{"formula": "tetragonal tin dioxide (101) with an orthorhombic YCuS₂(100) overlayer", "xc": "ML-r2SCAN+rVV10 with HSE06 band edges", "E_v(YCuS₂) - E_v(SnO₂) [eV]": 2.44}
{"formula": "P42/mnm SnO2(100) on Pcca BiGaO3(001)", "xc": "ML-r2SCAN+rVV10 with HSE06 band edges", "E_v(SnO₂) - E_v(BiGaO₃) [eV]": -1.35}
{"formula": "trigonal magnesium bromide (0001) with a rhombohedral boron subarsenide (10-11) overlayer", "xc": "ML-r2SCAN+rVV10 with HSE06 band edges", "E_v(B₆As) - E_v(MgBr₂) [eV]": 0.86}
{"formula": "cubic zinc selenide (110) with a tetragonal Si₃Ge(112) [diamond structure (110)] overlayer", "xc": "ML-r2SCAN+rVV10 with HSE06 band edges", "E_v(Si₃Ge) - E_v(ZnSe) [eV]": 1.34}
{"formula": "Cmce BaB2Se6(001) on Pcca BiGaO3(100), fit 2", "xc": "ML-r2SCAN+rVV10 with HSE06 band edges", "E_v(BaB₂Se₆) - E_v(BiGaO₃) [eV]": 0.86}
{"formula": "orthorhombic Rb₂PtS₂(001) with an orthorhombic strontium hafnate (010) overlayer", "xc": "ML-r2SCAN+rVV10 with HSE06 band edges", "E_v(SrHfO₃) - E_v(Rb₂PtS₂) [eV]": -2.18}
{"formula": "tetragonal tin dioxide (100) with a trigonal lanthanum oxide (0001) overlayer", "xc": "ML-r2SCAN+rVV10 with HSE06 band edges", "E_v(La₂O₃) - E_v(SnO₂) [eV]": 1.01}
{"formula": "cubic magnesium silicide (110) with an orthorhombic potassium niobate (010) overlayer", "xc": "ML-r2SCAN+rVV10 with HSE06 band edges", "E_v(KNbO₃) - E_v(Mg₂Si) [eV]": -3.43}